Estimated by a model fitted to DFT

Crystal, Theory, Remark, Work of separation W_sep [J m⁻²]
Pnma TiB(001) on P-421m BaS3(001), ML-estimated r²SCAN+rVV10, this method failed a lab check: work of separation, 3
Sb2Te (0001) on MoB2 (10-14), ML-estimated r²SCAN+rVV10, -, 1.2
Nb4AlC3 (0001) on SrGa4 (101), ML-estimated r²SCAN+rVV10, -, 3.3
Ni3B (001) on PtSb (10-10), ML-estimated r²SCAN+rVV10, -, 2.5